Estimates for ideal, clean interfaces

formula & method & remark & interface separation energy [J/m²] \\
\hline
Pm$\bar{3}$m ThRh$_{3}$(110)/I$\bar{4}$2d CdGeAs$_{2}$(101) & surrogate r2SCAN+rVV10 & this method failed a lab check: work of separation & 3.19 \\
P6$_{3}$/mcm Ti$_{5}$Si$_{3}$(0001)/P6$_{3}$/mmc Li$_{3}$As(10$\bar{1}$0) & surrogate r2SCAN+rVV10 & this method failed a lab check: work of separation & 1.63 \\